Predictions of a model fitted to DFT for known or invented materials (not first-principles results):

β-Al0.25In0.5Ga1.25O3/β-AlGaO3 on β-Al0.75Ga1.25O3(001) by an ML model of a dielectric-dependent hybrid with spin–orbit coupling (remark: this method failed a lab check) -> VBO (β-Al0.25In0.5Ga1.25O3 − β-AlGaO3) 0.40 eV
NaGaSn2N4 (I-42m) by ML-DFT-r2SCAN -> estimated energy band gap 0.75 eV
orthorhombic BaB2Se6(001) with an orthorhombic Na3AgO2(112) overlayer by ML-r2SCAN+rVV10 with HSE06 band edges -> VBO (Na3AgO2 − BaB2Se6) 1.20 eV
TiO2(110) (P42/mnm) with a cubic RbCl(110) overlayer by ML-r2SCAN+rVV10 with HSE06 band edges -> VBO (RbCl − TiO2) -0.18 eV